# ML estimates for real and hypothetical materials

When amorphous As42Sb8Si6Se24Te20 is calculated with ML-HSE06 (remark: a learned potential made the glass), the estimated band gap excluding tail states is 1.7 eV.
We ran ML-HSE06 on amorphous Al41Si35La24 oxynitride with 10% N (remark: a learned potential made the glass) and found that its estimated E$_g$ including tail states is 4.7 eV.